About these data: all values are estimated by a machine-learned model of the named method and are neither calculated nor measured. Some random noise has been added.

Within estimated HSE06, the association energy (energy released on pairing, with all species neutral) for the Bi_Ge substitutional defect and a single Cu interstitial side by side in SiGe, ordered as zinc blende (the real alloy is random) comes to about 0.1 eV.
For one Bi atom in place of a host Ge atom as a nearest neighbour of Ru occupying one Si site in SiGe, ordered as zinc blende (the real alloy is random), we find the estimated HSE06 neutral-pair binding energy (positive when the pair is more stable than its separate neutral parts) to be 1.77 eV.
For SiGe, ordered as zinc blende (the real alloy is random) with one W atom in place of a host Ge atom sitting right next to W occupying one Ge site, estimated HSE06 gives the pair binding strength (energy by which the neutral pair lies below its separate neutral constituents) as 0.4 eV.
For the binding energy (separated minus paired, all defects neutral) for germanium containing interstitial Ta and one Ta atom in place of a host Ge atom as nearest neighbours, the estimated HSE06 value is 1.97 eV.
According to estimated HSE06, the neutral-state binding energy for Ta at a site normally held by Si as a nearest neighbour of the Zr interstitial in SiGe, ordered as zinc blende (the real alloy is random) equals about 1.6 eV.
With estimated HSE06, the pair dissociation energy (energy needed to split the neutral pair into isolated neutral defects) for the nearest-neighbour pair of Si at a site normally held by Ge and substitutional F in germanium is 0.65 eV.
